# Surrogate-model predictions for possibly hypothetical materials (not simulated directly)

We ran ML-r²SCAN on the (100) facet of Na3GeTe3 (space group P2_1/c) and found that its ionisation energy is 4.45 eV.

When Pt3Sn(111) on LiYF4(101) (scheelite structure) is calculated with ML-r²SCAN+rVV10 with HSE06 band edges, the φBn is 4.72 eV.

When Be2GaSb2O8 (space group P21) is calculated with ML-HSE06, the ε_inf is 4.20.

We ran ML-r²SCAN on Dy15SbO24 (space group R3) and found that its hole effective mass is 9.5 m₀.